{"compound": "Fr2TlF5", "space_group": "#123", "method": "ML-r2SCAN+U", "hole effective mass mp* [m0]": 3.4}
{"compound": "Fe2Si2O5(OH)4", "space_group": "P1", "method": "ML-r2SCAN+rVV10", "hole effective mass mp* [m0]": 7.0}
{"compound": "Ba2LiCa6P5O21", "space_group": "#187", "method": "ML-r²SCAN", "hole effective mass mp* [m0]": 5.1}
{"compound": "Ca3CoTa2O9", "space_group": "P-3m1", "method": "ML-r2SCAN+U", "hole effective mass mp* [m0]": 5.2}